Machine-learning estimates for real and hypothetical materials (not simulated directly)

tetragonal SrAs$_4$ (P4$_1$2$_1$2, #92) by ML-r²SCAN+rVV10 -> estimated band gap 1.18 eV
triclinic YScTe$_2$S$_2$ (P1, #1) by ML-r2SCAN -> estimated band gap 0.40 eV
Ni3Zn2Ge2 (R-3m) by ML-r2SCAN -> estimated band gap 0.00 eV
rhombohedral Sc$_2$RhAl$_3$ (R$\bar{3}$m, #166) by ML-r2SCAN -> estimated band gap 0.00 eV
Ba2Y3Ag3Se6O26 (P-3m1) by ML-r2SCAN -> estimated band gap 2.91 eV
trigonal Ir$_2$Pd (P$\bar{3}$m1, #164) by ML-r2SCAN -> estimated band gap 0.00 eV
orthorhombic MnPtZn$_2$ (Pmmn, #59) by ML-r2SCAN -> estimated band gap 0.00 eV
orthorhombic K$_3$TiO$_3$ (Cmcm, #63) by ML-r2SCAN -> estimated band gap 0.79 eV